According to ML-hybrid DFT (HSE06), CH4I3 (Pnma, orthorhombic) has a predicted bandgap of 2.04 eV.
At the ML-r2SCAN+rVV10 level, La6SbTe5 (C2/m, monoclinic) (remark: without LO-TO splitting) shows a top zone-centre optical mode of 155 1/cm.
At the ML-DFT (r2SCAN) level, the CuAl2/AlGaN2(0001) metal-semiconductor junction shows an interfacial energy σ of -0.13 J m⁻².
At the ML-DFT (r2SCAN) level, SrLa3MgCoO8 (Amm2, orthorhombic) shows a predicted bandgap of 1.40 eV.
According to ML-r2SCAN+rVV10 with HSE06 band edges, an O self-interstitial in PbTiO4 (P21/c, monoclinic) (in the growth that favours it most) (remark: further charges may be stable) has an energy of defect formation with the Fermi level at the gap centre of 2.63 eV.
According to ML-DFT (r2SCAN), an isolated Mo impurity in Al has a solution energy referenced to the solute's elemental chemical potential of -0.88 eV.
At the ML-r2SCAN+rVV10 level, the La2Se3(0001) surface (P-3m1, trigonal) shows a VBM depth below vacuum of 6.55 eV.
According to ML-DFT (r2SCAN), K3TeCl (Pnma, orthorhombic) has a bulk modulus B of 13.9 GPa.